{"compound": "amorphous Ga70Sb16Zn14 oxide", "method": "ML-r2SCAN+rVV10", "remark": "a learned potential made the glass", "formation energy [eV/atom]": -1.88}
{"compound": "amorphous Al74Y19Hf7 oxide", "method": "ML-r2SCAN+rVV10", "remark": "a learned potential made the glass", "Young's modulus [GPa]": 141}